Estimated by a model fitted to DFT

2H-WSe2 in P63/mmc, C on Se's site next to a vacancy of W by estimated HSE06 -> binding energy of the complex (C_{Se} (q = 0) + V_{W} (q = 0) + h⁺ → (C_{Se}–V_{W}) (q = +1), positive = bound) 1.2 eV
4H-SiC, B dopant on a C site paired with a Ge dopant on a C site by surrogate HSE06 -> binding energy of the complex (B_{C} (q = -1) + Ge_{C} (q = 0) → (B_{C}–Ge_{C}) (q = -1), positive = bound) 0.03 eV
diamond cubic Si in Fd-3m, #227, substitutional Bi paired with interstitial Cr by ML-HSE06 -> binding energy of the complex (Bi_{Si} (q = 0) + Cr_{i} (q = +1) → (Bi_{Si}–Cr_{i}) (q = +1), positive = bound) 0.26 eV
tetragonal SrTiO3 in I4/mcm, C on O's site next to Na on Sr's site by estimated HSE06 -> binding energy of the complex (neutral pair from neutral constituents, positive = bound) 2.36 eV
wurtzite AlN, Mn dopant on an Al site paired with a Zn dopant on an Al site by surrogate HSE06 -> binding energy of the complex (neutral pair from neutral constituents, positive = bound) 1.13 eV
monoclinic Ga2O3, C dopant on an O site paired with interstitial Na by ML-estimated HSE06 -> binding energy of the complex (C_{O} (q = -2) + Na_{i} (q = +1) → (C_{O}–Na_{i}) (q = -1), positive = bound) 1.07 eV
ferroelectric orthorhombic HfO2, As dopant on an O site paired with a F dopant on an O site by ML-HSE06 -> binding energy of the complex (As_{O} (q = +5) + F_{O} (q = +1) → (As_{O}–F_{O}) (q = +6), positive = bound) -0.57 eV
zinc-blende CdTe in F-43m, #216, Br dopant on a Te site paired with a Ga dopant on a Cd site by ML-estimated HSE06 -> binding energy of the complex (neutral pair from neutral constituents, positive = bound) -0.04 eV
zinc-blende GaP, Si dopant on a Ga site paired with a Ti dopant on a Ga site by ML-estimated HSE06 -> binding energy of the complex (n-type limit, E_F = E_c, positive = bound) 0.44 eV
quartz (SiO2) in P3221, #154, Y dopant on a Si site paired with interstitial Cu by estimated HSE06 -> binding energy of the complex (Y_{Si} (q = 0) + Cu_{i} (q = +2) → (Y_{Si}–Cu_{i}) (q = +2), positive = bound) 1.32 eV
wurtzite GaN in P63mc, #186, Hf dopant on a Ga site paired with a Zr dopant on a Ga site by ML-predicted HSE06 -> binding energy of the complex (neutral pair from neutral constituents, positive = bound) -0.19 eV
rutile SnO2, Mg dopant on a Sn site paired with a vacancy on the Sn sublattice by ML-HSE06 -> binding energy of the complex (Mg_{Sn} (q = +1) + V_{Sn} (q = 0) → (Mg_{Sn}–V_{Sn}) (q = +1), positive = bound) 2.1 eV
zinc-blende GaAs, Mn dopant on a Ga site paired with interstitial Co by ML-HSE06 -> binding energy of the complex (Mn_{Ga} (q = -1) + Co_{i} (q = +1) → (Mn_{Ga}–Co_{i}) (q = 0), positive = bound) 0.58 eV
monoclinic InGaZnO4 in P2/m, #10, Al dopant on a Ga site paired with Ga on the Zn site, atomically ordered alloy by surrogate HSE06 -> binding energy of the complex (neutral pair from neutral constituents, positive = bound) 0.02 eV
2H-MoS2 in P63/mmc, #194, Cl dopant on a S site paired with interstitial Cu by ML-estimated HSE06 -> binding energy of the complex (neutral pair from neutral constituents, positive = bound) 0.46 eV
2H-WS2 in P63/mmc, #194, La dopant on a W site paired with a N dopant on a S site by ML-predicted HSE06 -> binding energy of the complex (La_{W} (q = 0) + N_{S} (q = -1) → (La_{W}–N_{S}) (q = -1), positive = bound) 0.73 eV
wurtzite ZnO, Mg dopant on a Zn site paired with a Nb dopant on a Zn site by estimated HSE06 -> binding energy of the complex (Mg_{Zn} (q = 0) + Nb_{Zn} (q = +3) → (Mg_{Zn}–Nb_{Zn}) (q = +3), positive = bound) 0 eV
diamond (C), substitutional O paired with a C self-interstitial by estimated HSE06 -> binding energy of the complex (O_{C} (q = +1) + C_{i} (q = +1) → (O_{C}–C_{i}) (q = +2), positive = bound) 3.81 eV
theta-Al2O3, In dopant on an Al site paired with a Zr dopant on an Al site by ML-HSE06 -> binding energy of the complex (E_F = E_v + E_g/2, positive = bound) 0.04 eV
bixbyite In2O3 in Ia-3, Ta on In's site next to a vacancy of O by ML-HSE06 -> binding energy of the complex (neutral pair from neutral constituents, positive = bound) -0.44 eV
cuprite Cu2O, Y dopant on a Cu site paired with an Y dopant on a Cu site by ML-predicted HSE06 -> binding energy of the complex (Y_{Cu} (q = 0) + Y_{Cu} (q = +1) → (Y_{Cu}–Y_{Cu}) (q = +1), positive = bound) 0.48 eV
sinoite (Si2N2O), P dopant on a Si site paired with interstitial Cu by ML-HSE06 -> binding energy of the complex (P_{Si} (q = -1) + Cu_{i} (q = -1) → (P_{Si}–Cu_{i}) (q = -2), positive = bound) 1.51 eV
h-BN in P63/mmc, Ga on N's site next to Zn on B's site by estimated HSE06 -> binding energy of the complex (Ga_{N} (q = -2) + Zn_{B} (q = -1) → (Ga_{N}–Zn_{B}) (q = -3), positive = bound) -1.04 eV
monoclinic HfZrO4 in Pc, #7, F dopant on an O site paired with interstitial Na, atomically ordered alloy by ML-HSE06 -> binding energy of the complex (E_F = E_v + E_g/2, positive = bound) -0.12 eV